## scandium germanide (Sc₅Ge₃) (P6₃/mcm)
ML-r2SCAN results
remark: without LO-TO splitting
highest-frequency Γ mode without LO–TO splitting: 305 cm⁻¹